Properties predicted by machine learning for possibly hypothetical materials (not calculations):

We ran ML-r2SCAN+rVV10 on BSiGeSrOx glass (B:Si:Ge:Sr = 43:32:19:6) (remark: a learned potential made the glass) and found that its formation energy per atom is -2.54 eV atom⁻¹.
We ran ML-r²SCAN on Hf in dilute solid solution in Rh and found that its heat of solution ΔH_sol from the pure element is -2.62 eV.